Machine-learning estimates, not calculations

Within estimated r²SCAN+rVV10, the R-3m Sb(0001)/Cmc2_1 SrBi2Ta2O9(100) interface (remark: this method failed a lab check: work of separation) is found to have a work of interfacial separation of 0.36 J/m2.
Within estimated r²SCAN+rVV10, the P6/mmm BaAg5(10-10)/Pnma PdSi(011) interface is found to have a work of interfacial separation of 2.09 J/m2.
Within estimated r²SCAN+rVV10, the P4_12_12 Ti5Si4(001)/P4/nmm AcOCl(001) interface (remark: this method failed a lab check: work of separation) is found to have a work of interfacial separation of 0.59 J/m2.
C2/m Ni3Sn4(001) on I4/mmm TaNi2(112) was studied in estimated r²SCAN+rVV10, where its work of interfacial separation equals 3.12 J/m2.
Within estimated r²SCAN+rVV10, Pnnm Pd2B(110) on Ibam Ba2ZnAs2(010) (remark: this method failed a lab check: work of separation) is found to have a work of interfacial separation of 1.75 J/m2.
the K(110)/thortveitite-type Y2Si2O7(110) interface was studied in estimated r²SCAN+rVV10 (remark: this method failed a lab check: a work of adhesion's change between two substrates), where its work of separation (WoS) equals 0.53 J/m2.
the Fm-3m Co2FeSi(110)/Pnma SrHfO3(001) interface was studied in estimated r²SCAN+rVV10 (remark: this method failed a lab check: work of separation), where its work of interfacial separation equals 1.92 J/m2.
the Pnma Cr3C(011)/Ia-3 Gd2O3(110) interface was studied in estimated r²SCAN+rVV10 (remark: this method failed a lab check: work of separation), where its work of interfacial separation equals 2.92 J/m2.
the R-3m BaGeF6(11-20)/I-42d SiO2(101) interface was studied in estimated r²SCAN+rVV10, where its work of interfacial separation equals 0.99 J/m2.
the Pm-3m PdCu3(110)/F-43m YNiBi(110) interface was studied in estimated r²SCAN+rVV10 (remark: this method failed a lab check: work of separation), where its work of interfacial separation equals 2.67 J/m2.
the Fd-3m YNi2(100)/R-3c LaCuO3(01-12) interface was studied in estimated r²SCAN+rVV10, where its work of interfacial separation equals 6.24 J/m2.
Within estimated r²SCAN+rVV10, P21/m ZrTe3(001) on Fm-3m NaCl(100) (remark: this method failed a lab check: work of separation) is found to have a work of interfacial separation of 0.22 J/m2.
Within estimated r²SCAN+rVV10, the Cu(001)/Ga-terminated 211 MAX-type Ti2GaC(0001) interface (remark: this method has passed no lab check, and failed one on pairs that react) is found to have a work of separation (WoS) of 3.19 J/m2.
Within estimated r²SCAN+rVV10, the P6_3/mmc NiAs(10-10)/Fm-3m Al(111) interface is found to have a work of interfacial separation of 1.58 J/m2.
R-3 MgPSe3(0001) on Fdd2 PtF4(110) was studied in estimated r²SCAN+rVV10, where its work of interfacial separation equals 0.31 J/m2.
the P6_3/mmc NiSb(10-10)/I4/mcm Zr2Ni(101) interface was studied in estimated r²SCAN+rVV10, where its work of interfacial separation equals 2.63 J/m2.